# Approximate values from a learned model (not simulated directly)

We ran ML-r2SCAN+rVV10 on a BaF2(110) (Fm-3m)/MgAl2Se4(0001) (R-3m) junction (remark: this method failed a lab check) and found that its interfacial work of separation is 0.2 J m⁻².

We ran ML-r2SCAN+rVV10 on a FeSi(110) (P2_13)/CuInSe2(110) (I-42d) junction (remark: this method failed a lab check) and found that its interfacial work of separation is 1.6 J m⁻².

We ran ML-r2SCAN+rVV10 on a NdCd(110) (Pm-3m)/BaPdS2(110) (Cmcm) junction (remark: this method failed a lab check) and found that its interfacial work of separation is 1.9 J m⁻².

We ran ML-r2SCAN+rVV10 on a Ti(0001) (P6_3/mmc)/CsF(110) (Fm-3m) junction, fit 3 (remark: this method failed a lab check) and found that its interfacial work of separation is 0.9 J m⁻².

When a LaSeF(10-10) (P6_3/mmc)/Ge(110) (Fd-3m) junction is calculated with ML-r2SCAN+rVV10 (remark: this method failed a lab check), the interfacial work of separation is 0.6 J m⁻².

When a Ca3SnO(110) (Pm-3m)/CaZrO3(001) (Pnma) junction is calculated with ML-r2SCAN+rVV10 (remark: this method failed a lab check), the interfacial work of separation is 1.0 J m⁻².

When C2/m SrBi2O4(100) on C2/m Ga4GeO8(20-1) is calculated with ML-r2SCAN+rVV10 (remark: this method failed a lab check), the interfacial work of separation is 0.3 J m⁻².

We ran ML-r2SCAN+rVV10 on a SrCO3(101) (Pnma)/SrSnO3(001) (Pnma) junction (remark: this method failed a lab check) and found that its interfacial work of separation is 1.1 J m⁻².

We ran ML-r2SCAN+rVV10 on Pm-3m RuAl(110) on I41/amd Sn(100) (remark: this method failed a lab check) and found that its interfacial work of separation is 2.7 J m⁻².

We ran ML-r2SCAN+rVV10 on Fm-3m ScSb(100) on I-42d CdGeAs2(100) (remark: this method failed a lab check) and found that its interfacial work of separation is 0.8 J m⁻².

We ran ML-r2SCAN+rVV10 on an Y4C5(110) (Pbam)/Au(111) (Fm-3m) junction (remark: this method failed a lab check) and found that its interfacial work of separation is 2.4 J m⁻².

We ran ML-r2SCAN+rVV10 on a Hf5Te4(110) (I4/m)/Mg2V2O7(010) (P-1) junction (remark: this method failed a lab check) and found that its interfacial work of separation is 1.1 J m⁻².